Properties predicted by machine learning for real and hypothetical materials (not simulated directly):

Calculations on the (010) facet of Sr₆SnSi₂ [Immm, No. 71] with ML-RPBE yield an adsorption energy of H by RPBE of -0.50 eV.
Calculations on the (101) facet of Ni₃Fe₃O₈ [Imma, No. 74] with an ML model of the study of adsorption in HSE06+D4 (starting from r2SCAN's structures) yield an adsorption energy of S by HSE06+D4 of -0.60 eV.